Properties predicted by machine learning for materials that may not exist (not calculations):

Task: estimate the ML-r²SCAN result for the orthorhombic MnAu3Ga (110) surface [Cmcm].
Answer: E_surf 1.0 J/m²

Task: estimate the ML-r²SCAN result for the (111) surface of Zr8ON2 [C2/m].
Answer: E_surf 1.9 J/m²

Task: estimate the ML-r2SCAN+rVV10 result for the (11-3) surface of COF2 [P21/c].
Answer: E_surf 0.1 J/m²

Q: What does ML-r²SCAN give for the cubic Ce3AlN (110) surface [Pm-3m]?
A: The E_surf is 1.2 J/m².

Q: What does ML-r²SCAN give for the (100) surface of Cu4OF6 [P42/nmc]?
A: The E_surf is 0.6 J/m².

Q: What does ML-r²SCAN give for the (021) surface of AgZnGaTe2S [C222]?
A: The E_surf is 0.3 J/m².

Task: estimate the ML-r2SCAN+rVV10 result for the rhombohedral Ca7V4O17 (01-12) surface [R-3m].
Answer: E_surf 0.9 J/m²

Q: What does ML-r2SCAN+rVV10 give for the tetragonal WCd3Cu8Sn4As16 (001) surface [I-4m2]?
A: The E_surf is 0.7 J/m².